Surrogate-model predictions

We ran ML-predicted HSE06 on F on the Sb site next to an In atom occupying a Ga site in zinc-blende GaSb and found that its binding energy with pair and constituents neutral is 0.61 eV.